Estimates, from a fitted model

I4/mmm Ba0.3Sr1.7FeO2V1.98S2 — ML-estimated lattice constant a: 4.669 angstroms
It is known that AsRhSmTe has an ML-estimated bulk modulus of 139 gigapascals.
The ML-estimated thermal expansion coefficient exhibited by Co0.5Fe3.5N [Pm-3m] is 8.5 10⁻⁶/K.
ZrMg2Cu2Te5 is characterized by a room-temperature ML-estimated bandgap of 0.69 electron-volts.
ML-estimated volume per atom [BaCeH2NaO2] = 16.79 Å³/atom
ClInO shows an ML-estimated enthalpy of formation of around -1.70 eV per atom.
Right, the ML-estimated highest optical phonon frequency of Mg2.98Mn0.02Sb0.29Bi1.7Te0.01 is 280 cm⁻¹.
The ML-estimated volume per atom of AuNaO6Se2 is on the order of 14.28 Å³ per atom.
The ML-estimated thermal conductivity k characteristic of Zr6Co3SeN6O9 is 0.63 W m⁻¹ K⁻¹.
Product: Ca2CoO6Ti
ML-estimated thermal conductivity λ: 2.4 W/m·K
The ML-estimated thermal conductivity κ of InSiZn3 equals 19.6 W/(m K).
# ML-estimated H_V of ScSiPd3: 800 HV
# ML-estimated band gap of Si0.9Sn0.1: 0.9 eV
Lab notebook, p. 12: Cs3Bi1.66Sb0.34Br9, ML-estimated mean atomic volume = 39 Å³
Keep in mind that the ML-estimated band gap of NaIn0.79Fe0.21O2 is 2.8 electron-volts.
Input parameters for GeHg2S4: ML-estimated energy gap = 1.51 eV